Calculated results with some random noise added

Formula, Space group, Case, Functional, Transition level above valence band (0/-1) [eV]
wurtzite GaN, P63mc, B on Ga's site next to Fe on Ga's site, approximate HSE06, 2.55